Q: What does ML-DFT-r2SCAN give for the IrTc/a-HfSiO4 interface (remark: a learned potential made the glass)?
A: The unrelaxed W_sep is 1.33 J m-2.

Q: What does ML-DFT-r2SCAN give for AuLaS2 (space group P3m1, #156)?
A: The bulk modulus K is 64 GPa.

Task: estimate the ML-DFT-r2SCAN result for LaH2/GaP (001).
Answer: specific interface energy γi -0.75 J m-2

Q: What does ML-DFT-r2SCAN give for the (121) surface of CaRh3Ge2 (space group Imma)?
A: The workfunction is 4.34 eV.

Task: estimate the ML-DFT-r2SCAN result for InAu4La8 (space group C2/m, #12).
Answer: formation energy from the elements -0.62 eV atom⁻¹

Task: estimate the ML-DFT-r2SCAN result for the (111) surface of BaRh2O4 (space group Fd-3m).
Answer: VBM depth below vacuum 2.01 eV

Task: estimate the ML-DFT-r2SCAN result for the (104) surface plane of RhSr2BaBO2N (space group P4/nmm, #129).
Answer: workfunction 1.94 eV

Task: estimate the ML-DFT-r2SCAN result for In8PdMg2 (space group P4/mmm, #123) (remark: without LO-TO splitting).
Answer: highest optical phonon frequency at Γ 204 cm⁻¹

Q: What does ML-DFT-r2SCAN give for a-Co0.55Fe0.16Sc0.06B0.23 (remark: a learned potential made the glass)?
A: The energy of formation ΔEf is -0.05 eV atom⁻¹.

Task: estimate the ML-r2SCAN+rVV10 with HSE06 band edges result for ML WSSe (S side down) supported on Os (0001) (remark: this method failed a lab check).
Answer: Schottky barrier height for electrons 0.65 eV

Q: What does ML-DFT-PBEsol give for AlIn2N3 (space group P6_3mc, #186)?
A: The bulk modulus K is 158 GPa.

Task: estimate the ML-DFT-r2SCAN result for Na7InCl8 (space group P4/mmm).
Answer: ε_elec from r2SCAN 2.81

Task: estimate the ML-DFT-r2SCAN result for CaCdAsH (space group P63mc).
Answer: effective mass of holes 0.50 m_0

Task: estimate the ML-r2SCAN+rVV10 result for Sc2BaS4 (space group Pnma, #62) (remark: without LO-TO splitting).
Answer: highest optical phonon frequency at Γ 373 cm⁻¹

Q: What does an ML model of a dielectric-dependent hybrid + spin-orbit coupling give for the PbSn0.25Hf0.75O3–PbHfO3 heterointerface, pseudomorphic on KTaO3(001) (remark: this method failed a lab check)?
A: The VBM of PbHf0.75Sn0.25O3 relative to PbHfO3 is -0.04 eV.

Task: estimate the ML-DFT-HSE06 result for Gd(SO4)(OH) (space group P21/c).
Answer: ε∞ 2.94

Q: What does ML-DFT-HSE06 give for the (001) surface plane of Si3As2Se3 (space group C2, #5) (from the bulk band edges)?
A: The VBM depth below vacuum is 5.90 eV.

Task: estimate the ML-DFT-HSE06 result for NbNa6As4 (space group P6_3mc, #186).
Answer: estimated band-gap energy 0.00 eV

Task: estimate the ML-r2SCAN+rVV10 with HSE06 band edges result for ML Bi2Te3 supported on TaSe2 (remark: this method failed a lab check).
Answer: Schottky barrier height for electrons 0.32 eV

Q: What does ML-DFT-r2SCAN give for Ca5Mg7In3 (space group Fmmm)?
A: The bulk modulus K is 33.6 GPa.

Task: estimate the ML-r2SCAN+rVV10 with HSE06 band edges result for Pm-3m AuZn(110) on P63/mmc InGaO3(0001) (remark: this method failed a lab check).
Answer: Schottky barrier height for electrons -0.08 eV

Q: What does ML-DFT-PBEsol give for Sn4Au3Cs (space group P4/mmm, #123)?
A: The resistivity ρ at 300 K is 27.6 micro-ohm cm.

Task: estimate the ML-DFT-r2SCAN result for amorphous SiO2/HfO2 with an oxide layer of 50% Nb and 50% Zr (remark: a learned potential made the glass; this method failed a lab check; the HfO2 is largely crystalline).
Answer: gate threshold voltage shift -0.114 V

Task: estimate the ML model of the study of adsorption in HSE06+D4 (starting from r2SCAN's structures) result for the (02-1) surface of LiAg5Cd4 (space group P-1).
Answer: adsorption energy E_ads of CO calculated using HSE06 with the D4 dispersion correction -0.44 eV